Output of a DFT surrogate for materials that may not exist (not simulated directly):

| Formula | Symmetry | Functional | Plasma frequency [eV] |
|---|---|---|---|
| YNb3Pd | P21/m | ML-r²SCAN | 3.24 |
| tetragonal La<sub>4</sub>Ta<sub>6</sub>Ru<sub>3</sub>Au<sub>4</sub> | P-4m2, No. 115 | ML-r²SCAN | 2.53 |
| tetragonal Si<sub>2</sub>MgCr | P4/mmm, No. 123 | ML-r²SCAN | 4.68 |
| orthorhombic Zn<sub>2</sub>YMg<sub>2</sub> | Cmmm, No. 65 | ML-r²SCAN | 5.45 |
| monoclinic Mg<sub>2</sub>AgAuGa | P2<sub>1</sub>/m, No. 11 | ML-r²SCAN | 5.59 |
| orthorhombic vanadium monohydride (VH) | Cccm, No. 66 | ML-r²SCAN | 4.73 |
| cubic LaYMg<sub>2</sub> | Fm-3m, No. 225 | ML-r²SCAN | 3.09 |
| monoclinic AgZn<sub>2</sub> | Cm, No. 8 | ML-r²SCAN | 8.23 |